Estimates, from a fitted model

# ML-estimated c-axis lattice constant [ångströms]; ML-estimated highest phonon frequency ω_max [cm⁻¹]; ML-estimated Debye temperature [kelvins]; ML-estimated volume per atom [Å^3]
HgZnGe₂P₄ (I4̄, tetragonal): 11.04 397 350 21
SrMo0.8W0.2O4 (I41/a): 12.91 911 340 14.5
Hf₂CoGa (P6₃/mmc, hexagonal): 6.33 237 290 17.1
GdCu₃(OH)₆Br₃ (P3̄m1, trigonal): 6.73 2597 270 13.1
Ba2Cu0.75Mg0.25ScO4 (P4/mmm): 11.44 685 360 16.2
NiH₁.₇F₀.₃ (P4₂/mnm, tetragonal): 4.387 1425 490 6.9
Pt₃Pb₂Se₂ (R3̄m, rhombohedral): 17.97 206 160 21
Mn0.64Pb0.16Bi2.052Sn0.108Te4 (R-3m): 47.14 151 160 32